Estimates for ideal, clean interfaces

ML-r2SCAN+rVV10 run on RbSmSe2(0001) with a ThCl4(100) overlayer finished: work of separation = 0.3 J/m²
ML-r2SCAN+rVV10 run on TaO2(110) with a Tc(10-10) overlayer finished: work of separation = 2.4 J/m²